Estimated by a model fitted to DFT

Within estimated r2SCAN+rVV10, a tetragonal BaNb4O6(001)/cubic Li3Sb(100) junction (remark: this method failed a lab check: work of separation) is found to have a work of separation of 1.45 J/m². a tetragonal BaNb7O9(001)/cubic GaP(110) junction was studied in estimated r2SCAN+rVV10 (remark: this method failed a lab check: work of separation), where its work of separation equals 0.75 J/m². Within estimated r2SCAN+rVV10, a hexagonal NbAu2(10-11)/hexagonal Mg(0001) junction is found to have a work of separation of 2.63 J/m². Within estimated r2SCAN+rVV10, a fluorite-type PtIn2(111)/hexagonal Ti5Si3(0001) junction is found to have a work of separation of 2.97 J/m². a cubic MgPd(111)/hexagonal AuSn(10-10) junction was studied in estimated r2SCAN+rVV10, where its work of separation equals 2.28 J/m². a hexagonal WB2(10-12)/rhombohedral InF3(01-12) junction was studied in estimated r2SCAN+rVV10 (remark: this method failed a lab check: work of separation), where its work of separation equals 1.34 J/m². Within estimated r2SCAN+rVV10, a delafossite PtCoO2(0001)/tetragonal CoPt(001) junction is found to have a work of separation of 5.47 J/m². Within estimated r2SCAN+rVV10, Pnma YCuS2(100) on P63/mmc LaSeF(10-10) is found to have a work of separation of 0.65 J/m².